Q: What does ML-r²SCAN+rVV10 give for ML α-In2Se3 (tetrahedral In down)/Os(0001)?
A: The unrelaxed separation energy per unit area is 2.60 J/m2.

Task: estimate the ML-r²SCAN+rVV10 result for ML GaS/Sn(101).
Answer: unrelaxed separation energy per unit area 0.27 J/m2

Q: What does ML-r²SCAN+rVV10 give for ML MoSSe (S side down)/ZrSiS?
A: The unrelaxed separation energy per unit area is 0.31 J/m2.

Q: What does ML-r²SCAN+rVV10 give for monolayer SnSe2 on HfN(100)?
A: The unrelaxed separation energy per unit area is 2.98 J/m2.